Machine-learning estimates, not calculations

Within ML-estimated r²SCAN+rVV10, Pm-3m TaIr3(111) on R-3m PtCoO2(01-12) is found to have a W_sep of 3.04 J m⁻².

orthorhombic Sr2Ta2O7(010) grown on tetragonal BaTiO3(110) was studied in ML-estimated r²SCAN+rVV10, where its W_sep equals 1.1 J m⁻².